# Output of a DFT surrogate for real and hypothetical materials (not calculations)

Ag4 In2 Mg3 in P-3m1, #164 by ML-r2SCAN -> ratio of bulk modulus to shear modulus 2.85
Ga3 Ge1 Rh1 Y1 in P2_1, #4 by ML-r2SCAN -> ratio of bulk modulus to shear modulus 2.14
Al9 Sb1 Y2 in P4/mmm, #123 by ML-r2SCAN -> ratio of bulk modulus to shear modulus 2.27
CsBPO4F in Cc by ML-r2SCAN -> ratio of bulk modulus to shear modulus 1.63